Compound & Method & Remark & ΔEf [eV atom⁻¹] \\
\hline
glassy As₀.₅₅Sb₀.₁₄S₀.₃₁ & ML-r2SCAN+D3 & a learned potential made the glass & 0.02 \\
glassy Ge₀.₃₃As₀.₁₄Te₀.₅₃ & ML-r2SCAN+D3 & a learned potential made the glass & 0.08 \\